Machine-learning estimates for possibly hypothetical materials.

Rb2LiAgF6 in Fm-3m, (100) surface, from the bulk band edges
functional: ML-HSE06
ionization energy: 7.49 eV

titanium tin oxide Ti3SnO8 in P2, No. 3, Mg interstitial (Mg_{i})
functional: an ML model of the study of a defect (r²SCAN, against HSE06's band edges, with one trapped carrier's self-interaction removed)
remark: further charges may be stable
defect's formation energy in mid-gap, under the growth that favours it: -1.04 eV

In0.1875Al0.0625Ga0.75As/AlxGa1−xSb (x = 0.6875) interface, coherently strained to (001)-oriented GaAs
functional: ML-HSE06 with spin–orbit coupling
remark: this method failed a lab check
hole barrier from the first layer into the second: -0.83 eV

La0.45Sn0.34W0.21O1.98 glass
functional: ML-r²SCAN+rVV10
remark: a learned potential made the glass
density: 6.49 g/cm³